Approximate values from a learned model for known or invented materials (not calculations):

TiN(100)–MoSe2 monolayer interface
functional: ML-r2SCAN+rVV10
unrelaxed work of adhesion: 0.73 J/m²

tetragonal Ba3 Fe2 S7 in I4/mmm, (103) slab
functional: ML-DFT-r2SCAN
work function φ: 4.58 eV

Mg3Ga2Se6 in C2
functional: an ML model of a calculation of effective masses (r2SCAN on HSE06's structure, without spin-orbit coupling)
direction-averaged hole mass: 1.21 m_e

rhombohedral Na1 O8 Rh3 Tl2 in R3m, point defect V_Tl (q = 0), thallium-rich environment
functional: ML-DFT-r2SCAN
formation energy: 1.76 eV

tetragonal ordered Hg0.5Mg0.5S in I-42d
functional: ML-r2SCAN and r2SCAN+rVV10
static dielectric constant ε_0: 11.4

Pt3Sn(111) on NaTaO3(120) (orthorhombic perovskite structure)
functional: ML-r2SCAN+rVV10 with HSE06 band edges
barrier height Φ_Bn: 0.64 eV

β-Al1.5In0.25Ga0.25O3/β-(Al0.625Ga0.375)2O3 heterojunction grown on β-Al0.25In0.25Ga1.5O3(001)
functional: an ML model of a dielectric-dependent hybrid + SOC
remark: this method failed a lab check
valence band offset (first layer relative to the second layer): -0.09 eV

orthorhombic Ca1 Te4 Y1 in Cmc21, (110) slab
functional: ML-r2SCAN+rVV10
work function φ: 5.01 eV

monoclinic As2 Ba6 Bi1 P1 in P21/c, (001) slab, from the bulk band edges
functional: ML-DFT-HSE06
IP: 2.84 eV

tetragonal C7H5BrO2 in I-42d
functional: ML-r2SCAN+rVV10
hole eff. mass: 6.5 m_e

ZnAl2GeN4 in I-4, carriers: holes
functional: ML-HSE06 with spin-orbit coupling where it matters, averaged at 300 K, over all directions
⟨m_h*⟩ (HSE06): 1.32 m_e

Zr5MnSb3 in P63/mcm, neutral Sb vacancy, Sb-rich
functional: ML-DFT-r2SCAN
formation energy: 3.79 eV

amorphous 81.7SiO2-11.2B2O3-7.1Al2O3 (mol%)
functional: ML-r2SCAN+rVV10
remark: a learned potential made the glass
E: 59 GPa

tetragonal AgGaSe2 (silver gallium selenide) in I-42d, point defect Sr_Ag
functional: ML-DFT-HSE06
remark: further charges may be stable
E(+/0) - E_VBM: 1.41 eV

tetragonal B6 C1 Li1 in I4/mmm
functional: ML-r2SCAN+rVV10
shear modulus μ: 173 GPa

orthorhombic Cu2 Ge2 Mg2 Pt1 in Pmm2
functional: ML-DFT-r2SCAN
bulk modulus B: 102 GPa